# Predictions of a model fitted to DFT for possibly hypothetical materials (not calculations)

formula; symmetry; functional; result
AlTiTaO6; P-31c; ML-r²SCAN; vibrational contribution to the free energy at 200 K 69.7 meV/atom
La₁₀In₃Mn₃; #44; ML-r²SCAN; N(E_F) 0.86 per eV per atom
Hf₃WN₆; #36; ML-r2SCAN shifted to the HSE06 gap; birefringence Δn at 589 nm 0.170
Ti5Ru6Al; Immm; ML-r²SCAN; 400–700 nm absorption cross section per volume of a sphere in water in the small-particle limit 6.15 μm²/μm³